Surrogate-model predictions for possibly hypothetical materials (not first-principles results).

ML-HSE06 + spin-orbit coupling gives the AlAs/Al0.1875Ga0.8125As0.3125P0.6875 interface, coherently strained to (001)-oriented GaAs (remark: this method failed a lab check) a CBO (Al0.1875Ga0.8125As0.3125P0.6875 relative to AlAs) of 0.05 eV. ML-r²SCAN gives the interchange of one Ni atom and one Pd atom in Y2NiPd3Ge4 (space group P-4m2) (charge: 0) an energy required to interchange two atoms on nearby lattice sites of -0.04 eV. ML-r²SCAN gives Li4Ga14RuPb (space group Cc) an electronic contribution to the dielectric constant of 24.7. ML-r²SCAN predicts that the (221) facet of EuPtTiTe5 (space group Cmc21) has a specific surface energy of 0.25 J/m^2. ML-r²SCAN+rVV10 gives the interchange of one Sb atom and one K atom in K2BaCaSb2 (space group Pmc21) (charge: 0) an energy required to interchange two atoms on nearby lattice sites of 3.21 eV. ML-r²SCAN gives Ba2AlNbO6 (barium aluminum niobate) (space group P63mc) an electron effective mass m* of 1.49 m_0. ML-r²SCAN predicts that Ca3Zn8Sn3 (space group Immm) has a modulus of elasticity in shear of 29.4 GPa. ML-r²SCAN with HSE06 band edges gives ScIn3 on H-terminated diamond(110) (remark: this method failed a lab check) a Schottky barrier to the conduction band of 4.91 eV. ML-HSE06 gives the (11-20) facet of RbMgH3 (rubidium magnesium hydride) (space group R-3m) (from the bulk band edges) a VBM depth below vacuum of 5.65 eV. ML-r²SCAN+rVV10 with HSE06 band edges gives MgO(100) deposited on MgGeP2(001) a VBO (MgO relative to MgGeP2) of -1.37 eV. ML-r²SCAN predicts that Mg5CuAg2 (space group Pbam) has a plasma energy of 6.90 eV. ML-r²SCAN predicts that PmScSiO5 (space group P-1) has a high-frequency dielectric constant ε_∞ (r2SCAN) of 3.69.